Properties predicted by machine learning.

Task: estimate the ML-r2SCAN meta-GGA result for V2NiH6 (Cm).
Answer: ħω_p (r²SCAN) 1.9 eV

Task: estimate the ML-HSE06 hybrid DFT result for BaSrNdAlSe5 (Fmmm) (remark: 4f levels left out).
Answer: predicted VBM–CBM gap 1.9 eV

Q: What does ML-r2SCAN meta-GGA give for a (010) slab of La4Ag2S (C2/m)?
A: The E_vac − EF is 2.8 eV.

Q: What does ML-r2SCAN meta-GGA give for Ti4CoIr (I4_1/amd)?
A: The bulk modulus B0 is 166 GPa.

Q: What does ML-r²SCAN+rVV10 give for a (001) slab of Ba4ThBi5 (I4/m)?
A: The E_vac − EF is 3.5 eV.

Task: estimate the ML model of a dielectric-dependent hybrid + spin-orbit coupling result for Sr0.5Ca0.5Zr0.75Sn0.25O3/Ba0.5Ca0.5Sn0.75Ti0.25O3 (substrate: SrHf0.75Ti0.25O3(001)) (remark: this method failed a lab check).
Answer: conduction band offset of Ba0.5Ca0.5Sn0.75Ti0.25O3 with respect to Sr0.5Ca0.5Zr0.75Sn0.25O3 -1.4 eV

Q: What does ML-HSE06 + spin-orbit coupling give for InAs0.8125Sb0.1875/In0.5Ga0.5As0.3125Sb0.6875 on InAs(001) (remark: this method failed a lab check)?
A: The valence band offset of InAs0.8125Sb0.1875 with respect to In0.5Ga0.5As0.3125Sb0.6875 is -0.3 eV.

Q: What does ML-r²SCAN+rVV10 give for Ni3C (10-14)/BaMg2As2 (0001) (remark: this method failed a lab check)?
A: The work per unit area to separate the interface into two free surfaces is 2.4 J m⁻².

Task: estimate the ML-r2SCAN meta-GGA result for Rb2CeTeO6 (Pna21) (remark: without LO-TO splitting).
Answer: highest phonon wavenumber at q = 0 (without LO–TO splitting) 764 cm-1

Task: estimate the ML-r2SCAN meta-GGA result for Au2SnTeS2 (Imm2).
Answer: r2SCAN electronic dielectric constant 10

Q: What does ML-r²SCANh give for SnPoO4 (P2/c) (remark: without LO-TO splitting)?
A: The highest phonon wavenumber at q = 0 (without LO–TO splitting) is 690 cm-1.

Task: estimate the ML-HSE06 + spin-orbit coupling result for CdSe/In0.4375Al0.4375Ga0.125As0.375P0.125Sb0.5 (substrate: ZnTe(110)) (remark: this method failed a lab check).
Answer: valence band offset of CdSe with respect to In0.4375Al0.4375Ga0.125As0.375P0.125Sb0.5 -1.1 eV

Task: estimate the ML-r2SCAN meta-GGA result for the (1-10) surface of Tm10Ni2BiSbPt2 (P-1).
Answer: surface energy per unit area 1.1 J m⁻²

Task: estimate the ML-r²SCAN+rVV10 with HSE06 band edges result for ML HfSe2 supported on Cd (10-10) (remark: this method failed a lab check).
Answer: n-type barrier height 0.2 eV

Q: What does ML-HSE06 + spin-orbit coupling give for InP0.0625Sb0.9375/CdS0.1875Se0.0625Te0.75 (substrate: MgTe(110)) (remark: this method failed a lab check)?
A: The valence band offset of InP0.0625Sb0.9375 with respect to CdS0.1875Se0.0625Te0.75 is 0.9 eV.

Task: estimate the ML-r2SCAN meta-GGA result for a (110) slab of MgNi2In (Fm-3m).
Answer: E_vac − EF 4.3 eV

Task: estimate the ML model of the study of adsorption in HSE06 (starting from r²SCAN+rVV10's structures) result for the (100) surface of K4Pd3 (I-43d).
Answer: DFT-HSE06 adsorption energy of atomic oxygen 0.1 eV

Task: estimate the ML-r²SCAN+rVV10 result for SrRaO2 (Fm-3m).
Answer: G 44 GPa

Task: estimate the ML-r²SCAN+rVV10 result for glassy Zn-In-Mg-Ga-O (cation ratio Zn:In:Mg:Ga = 54:19:14:13) (remark: a learned potential made the glass).
Answer: energy of formation from the elements -1.8 eV atom⁻¹

Task: estimate the ML-HSE06 hybrid DFT result for a (100) slab of Mg2SiO4 (Pnma) (from the bulk band edges).
Answer: ionisation energy 6.6 eV

Task: estimate the ML-r2SCAN meta-GGA result for CaSi (Cmcm).
Answer: αV/3 at 300 K 13 ppm/K

Q: What does ML-r²SCAN+D4 give for Ba8Mo8O31(O2) (P1)?
A: The G is 24 GPa.

Task: estimate the ML-r²SCAN+rVV10 result for amorphous Ta68La17Nb15 oxide (remark: a learned potential made the glass).
Answer: dens. 6.9 g/cm3

Q: What does ML-r²SCAN+rVV10 give for Pt (111)/Pd4S (001) (remark: this method failed a lab check)?
A: The work per unit area to separate the interface into two free surfaces is 3.6 J m⁻².